Output of a DFT surrogate for materials that may not exist (not first-principles results)

hexagonal CdO(11-20)/cubic CdSe(110), lattice match 3 | ML-r2SCAN+rVV10 | dipole-induced potential shift at the interface: -0.42 eV
monoclinic MoTe2(001)/cubic Rb2Se(111) | ML-r2SCAN+rVV10 | dipole-induced potential shift at the interface: 1.73 eV
P6/mmm YSi2(10-10) on R-3m CdCN2(01-12) | ML-r2SCAN+rVV10 | dipole-induced potential shift at the interface: 0.67 eV
rhombohedral RbSmSe2(10-11)/tetragonal CuGaTe2(110) | ML-r2SCAN+rVV10 | dipole-induced potential shift at the interface: -1.42 eV
monoclinic ZnV2O6(10-1)/cubic ZnSe(110) | ML-r2SCAN+rVV10 | dipole-induced potential shift at the interface: 0.13 eV
F-43m ScPtSb(110) on P63mc BeO(0001)B, fit 3 | ML-r2SCAN+rVV10 | dipole-induced potential shift at the interface: 0.66 eV
Fm-3m Ir(111) on I41/a BaMoO4(101), fit 2 | ML-r2SCAN+rVV10 | dipole-induced potential shift at the interface: 2.65 eV
hexagonal La(0001)/orthorhombic ScAlN2(010) [wurtzite (10-10)] | ML-r2SCAN+rVV10 | dipole-induced potential shift at the interface: 1.53 eV
tetragonal KN3(100)/orthorhombic Cs2S3(110) | ML-r2SCAN+rVV10 | dipole-induced potential shift at the interface: 0.52 eV
P-3m1 Pr2O3(0001) on F-43m ZnS(110) | ML-r2SCAN+rVV10 | dipole-induced potential shift at the interface: -1.23 eV
hexagonal SrPd5(10-10)/cubic CaS(100) | ML-r2SCAN+rVV10 | dipole-induced potential shift at the interface: 1.65 eV
orthorhombic Cr3C2(001)/monoclinic As2Se3(010) | ML-r2SCAN+rVV10 | dipole-induced potential shift at the interface: -0.18 eV
orthorhombic SrHfO3(001)/tetragonal ZnF2(110) | ML-r2SCAN+rVV10 | dipole-induced potential shift at the interface: -1.73 eV
cubic AlAs(110)/rhombohedral InF3(01-12) | ML-r2SCAN+rVV10 | dipole-induced potential shift at the interface: -0.41 eV
P21/m ZrSe3(001) on P63/mmc MoS2(0001) | ML-r2SCAN+rVV10 | dipole-induced potential shift at the interface: -0.10 eV
cubic ZnS(110)/triclinic HfZrO4(110) [baddeleyite (110)] | ML-r2SCAN+rVV10 | dipole-induced potential shift at the interface: 1.47 eV
cubic NaBr(100)/orthorhombic SnS(100) | ML-r2SCAN+rVV10 | dipole-induced potential shift at the interface: -0.12 eV
cubic NbN(100)/cubic MgSe2(110) | ML-r2SCAN+rVV10 | dipole-induced potential shift at the interface: -1.39 eV
cubic AlAs(110)/orthorhombic BaTiO3(100) | ML-r2SCAN+rVV10 | dipole-induced potential shift at the interface: 0.97 eV
cubic TiRe(100)/cubic Si(110) | ML-r2SCAN+rVV10 | dipole-induced potential shift at the interface: -0.27 eV
cubic PbTe(100)/monoclinic BiO2(001) | ML-r2SCAN+rVV10 | dipole-induced potential shift at the interface: -0.30 eV
monoclinic Ba2ZnO3(001)/cubic MnS(100) | ML-r2SCAN+rVV10 | dipole-induced potential shift at the interface: -2.11 eV
rhombohedral ZnTiO3(0001)/cubic HoNiSb(100) | ML-r2SCAN+rVV10 | dipole-induced potential shift at the interface: -0.21 eV
monoclinic ScAl3N4(010) [wurtzite (11-20)]/cubic Si(111), lattice match 2 | ML-r2SCAN+rVV10 | dipole-induced potential shift at the interface: -1.95 eV
hexagonal Ti3Al(0001)/monoclinic BiSe2(100) | ML-r2SCAN+rVV10 | dipole-induced potential shift at the interface: -0.82 eV
cubic Na3OCl(110)/hexagonal Zr2N2S(0001) | ML-r2SCAN+rVV10 | dipole-induced potential shift at the interface: -2.43 eV
cubic BaF2(110)/cubic GeTe(100) | ML-r2SCAN+rVV10 | dipole-induced potential shift at the interface: -0.83 eV
P63/m Nb3Te4(10-10) on F-43m GaP(110) | ML-r2SCAN+rVV10 | dipole-induced potential shift at the interface: -1.18 eV
cubic RuSi(110)/orthorhombic Bi2MoO6(110) | ML-r2SCAN+rVV10 | dipole-induced potential shift at the interface: 1.08 eV
F-43m GaSb(110) on R-3m NaLuS2(10-11) | ML-r2SCAN+rVV10 | dipole-induced potential shift at the interface: 0.92 eV
hexagonal MnAs(10-11)/tetragonal CuGaSe2(110) | ML-r2SCAN+rVV10 | dipole-induced potential shift at the interface: -1.23 eV
rhombohedral BaTiO3(11-20)/monoclinic ZrSe3(001) | ML-r2SCAN+rVV10 | dipole-induced potential shift at the interface: 0.19 eV